According to ML-r²SCAN+rVV10 with HSE06 band edges, trigonal HfS2(0001) deposited on orthorhombic LaGaO3(110) has a VBO (HfS2 relative to LaGaO3) of 0.43 eV.

At the ML-HSE06 + SOC level, the GaSb0.625As0.375–ZnTe heterointerface, coherently strained to (001)-oriented GaSb (remark: this method failed a lab check) shows a VBO (GaAs0.375Sb0.625 relative to ZnTe) of 0.64 eV.

According to ML-DFT (r2SCAN), a (0 0 1) slab of GaN in Pbam has a surface energy per unit area of 1.73 J/m2.

At the ML-HSE06 + SOC level, the In0.375Al0.625P0.9375Sb0.0625–GaAs heterointerface, coherently strained to (110)-oriented GaAs (remark: this method failed a lab check) shows a CBO (GaAs relative to In0.375Al0.625P0.9375Sb0.0625) of -0.06 eV.

According to ML-DFT (r2SCAN), a (0 1 0) slab of AlBaO4Y in P212121 has an IP of 5.07 eV.

According to ML-r²SCAN+rVV10, BaCrSb in P4/nmm has a predicted VBM–CBM gap of 0.00 eV.

According to ML-DFT (r2SCAN), BaLaNiO6Sb in P21 has a shear modulus of 67 GPa.

At the ML-r²SCAN+rVV10 level, Cu2SeTe2V in Cc shows a shear modulus of 18.4 GPa.